Crystal  Symmetry  Case  Theory  Remark  Result
hafnia (HfO2)  Pnma, No. 62  lithium interstitial defect (Li_i)  ML-r2SCAN with HSE06 band edges  further charges may be stable  transition level above valence band (+1/0) 4.90 eV
RbBS3  P21/c, No. 14  selenium on the sulfur site (Se_S), in the growth that favours it most  ML-r2SCAN with HSE06 band edges  further charges may be stable  formation energy with Fermi level in mid gap 0.11 eV